Machine-learning estimates, not calculations

Formula & Functional & Remark & Separation work [J m⁻²] \\
\hline
tetragonal ZnSiAs2 (110) covered by tetragonal FePt (001) & surrogate r2SCAN+rVV10 & this method failed a lab check: work of separation & 3.09 \\
P4/nmm BaHI(001) on Immm Rb2PtS2(011) & surrogate r2SCAN+rVV10 & - & 0.19 \\